Machine-learning estimates, not calculations

| Crystal | Functional | Remark | W_sep [J m-2] |
|---|---|---|---|
| C2/c LaNbO4(110) on Fm-3m Na2O(111) | estimated r2SCAN+rVV10 | - | 1.13 |
| Fm-3m TaN(100) on Fm-3m ZrO2(111) | estimated r2SCAN+rVV10 | this method failed a lab check: work of separation | 1.74 |